Machine-learning estimates, not calculations

* 4H-SiC, N on C's site next to interstitial Cu: ML-estimated HSE06 (remark: shallow levels aren't counted) +2/0 ionization level above the VBM 1.9 eV
* monoclinic HfO2, nearest-neighbour configuration of one Ti atom in place of a host Hf atom and the Re_Hf substitutional defect: ML-HSE06 (remark: shallow levels aren't counted) transition level above valence band (+1/0) 3.52 eV
* β-Ga2O3, N at an O site paired with an O_i interstitial: surrogate HSE06 (remark: shallow levels aren't counted) ε(+4/+3) referenced to the valence band edge 0.55 eV
* Hf0.5Zr0.5O2 in hafnia's polar orthorhombic form, with Hf and Zr in alternate (001) planes, zinc atom occupying a zirconium site beside a lithium atom occupying a zirconium site: surrogate HSE06 (remark: shallow levels aren't counted) transition level above valence band (-3/-5) 2.18 eV